amorphous Al$_2$O$_3$/Zn$_3$Y interface by ML-r2SCAN meta-GGA (remark: a learned potential made the glass) → unrelaxed work of adhesion 2.03 J/m²
amorphous SiO$_2$/IrNi interface by ML-r2SCAN meta-GGA (remark: a learned potential made the glass) → unrelaxed work of adhesion 0.70 J/m²
amorphous HfO$_2$/largely disordered W$_3$Re interface by ML-r2SCAN meta-GGA (remark: a learned potential made the glass) → unrelaxed work of adhesion 3.02 J/m²
amorphous Al$_2$O$_3$/crystalline W$_3$MoC$_4$ interface, with 2 O/nm² at the interface by ML-r2SCAN meta-GGA (remark: a learned potential made the glass) → unrelaxed work of adhesion 1.96 J/m²